Estimates, from a fitted model

Columns: ML-estimated stiffness coefficient C12 [gigapascals]; ML-estimated volume per atom [Å³]
KNaWO4 24 16.5
Ga0.8In0.2B5.9 62 8.9
CsCd0.9Sr0.1F3 37 18.1
F15K7Mn4 33 16.1
Mn3Al2(ZrO4)3 130 11.3
Ag0.9P0.1 79 17.1
MgGaBr5 8 31
MgPdO3 130 10.3
Ta0.08Al0.88Ni2.584Pd0.456 150 11.9
Ta0.18Nb0.82 130 18.1
Cd2H3Br (space group P-3m1) 23 17.2
SiGeSe4 3.5 27
PdS6Sr2Zr 40 22
Cr3Sn 56 14.2
V0.5Cr0.5 120 12.6
MnSi0.95Ge0.05 90 12.0